Estimates for ideal, clean interfaces

| Formula | Functional | Remark | Ideal work of separation [J m-2] |
|---|---|---|---|
| film of Fd-3m SrPd2(111) on Fm-3m Pb(111) | ML-predicted r²SCAN+rVV10 | - | 1.7 |
| P213 RhSi(100) on R-3m TlBiTe2(10-14) | ML-predicted r²SCAN+rVV10 | this method failed a lab check: work of separation | 1.3 |
| film of P2_12_12_1 As2O5(100) on Pm-3m SrTiO3(100) | ML-predicted r²SCAN+rVV10 | - | 1.7 |
| P-31c Ti6O(0001) on P6/mmm SrAg5(0001) | ML-predicted r²SCAN+rVV10 | - | 3.1 |
| film of Fm-3m Ag(111) on I4/mcm Nb5Si3(101) | ML-predicted r²SCAN+rVV10 | - | 2.5 |
| film of Fm-3m Li2S(110) on P4/nmm LaOBr(001) | ML-predicted r²SCAN+rVV10 | - | 0.2 |
| P63/mmc Ti3SiC2(0001) on Pm-3m HfRu(100) | ML-predicted r²SCAN+rVV10 | - | 5.3 |
| film of I4/mcm Ta2Ni(101) on I4/mcm Nb5Ge3(110) | ML-predicted r²SCAN+rVV10 | - | 5 |
| film of Pm-3m YMg(111) on Pnma GdAlO3(110) | ML-predicted r²SCAN+rVV10 | this method failed a lab check: work of separation | 2.1 |
| film of Pm-3m FeRh(100) on P4_2/mnm GeO2(100) | ML-predicted r²SCAN+rVV10 | this method failed a lab check: work of separation | 3.1 |
| film of P6/mmm FeSn(20-21) on I4_1md NbAs(001) | ML-predicted r²SCAN+rVV10 | - | 3.1 |
| film of P-6m2 NbN(10-10) on Cmc2_1 MoP2(111) | ML-predicted r²SCAN+rVV10 | - | 1.3 |
| film of P6_3/mmc Zr(0001) on P4/mmm TiAl(101) | ML-predicted r²SCAN+rVV10 | - | 3.6 |
| Sc(0001)/Mo2C(110) (ζ-Fe2N structure) interface | ML-predicted r²SCAN+rVV10 | this method has passed no lab check, and failed one on pairs that react | 4 |
| Im-3m W(110) on Pmmn Cu3Al(100) | ML-predicted r²SCAN+rVV10 | - | 4.2 |
| Zn(0001)/NaTaO3(120) (orthorhombic perovskite structure) interface | ML-predicted r²SCAN+rVV10 | this method failed a lab check: a work of adhesion's change between two substrates | 0.4 |
| film of Fdd2 Y3Ge5(001) on Pc Ag2ZnSiO4(010) | ML-predicted r²SCAN+rVV10 | this method failed a lab check: work of separation | 1.5 |
| film of P6_3/mmc Zr(0001) on Pm-3m LaCd(100) | ML-predicted r²SCAN+rVV10 | - | 2.3 |
| film of I4/mmm MoSi2(001) on P6_422 TaSi2(10-10) | ML-predicted r²SCAN+rVV10 | - | 3.3 |
| film of Cmcm TiSi2(021) on Fm-3m Rh2P(111) | ML-predicted r²SCAN+rVV10 | - | 3 |
| film of Fm-3m Ir(111) on P3_121 BeF2(10-11) | ML-predicted r²SCAN+rVV10 | this method failed a lab check: work of separation | 0.7 |
| film of I-4 Ti3Ge(101) on P6_3/mmc V2AlC(0001) | ML-predicted r²SCAN+rVV10 | - | 4.4 |
| film of P6_3/mmc AuSn(10-11) on R-3 BaSnF6(11-20) | ML-predicted r²SCAN+rVV10 | this method failed a lab check: work of separation | 0.4 |
| film of R-3m PdCoO2(0001) on Fm-3m Ag(100) | ML-predicted r²SCAN+rVV10 | - | 3.2 |
| film of I4/mmm Y2BiO2(103) on I4/mcm Hf2Ge(101) | ML-predicted r²SCAN+rVV10 | - | 1.7 |
| film of I4/mmm TiAl3(001) on Fm-3m Rh2P(110) | ML-predicted r²SCAN+rVV10 | - | 3.8 |
| film of I4/mcm Mo5Si3(110) on P4_2/mnm MoO2(100) | ML-predicted r²SCAN+rVV10 | - | 2.6 |
| film of F-43m BN(110) on Cmc2_1 Ge2ON2(010) | ML-predicted r²SCAN+rVV10 | - | 1.3 |
| film of Cmcm ZrGe2(021) on Fm-3m Pt(111) | ML-predicted r²SCAN+rVV10 | - | 3.6 |
| AgMg(110)/Ta2O5(111) (B-type pentoxide structure) interface | ML-predicted r²SCAN+rVV10 | this method failed a lab check: a work of adhesion's change between two substrates | 1.1 |
| film of P6/mmm SrPd5(0001) on P4/nmm ThOS(001) | ML-predicted r²SCAN+rVV10 | this method failed a lab check: work of separation | 1.8 |
| film of Fd-3m MgCu2(111) on I4_1md NbAs(001) | ML-predicted r²SCAN+rVV10 | - | 3.7 |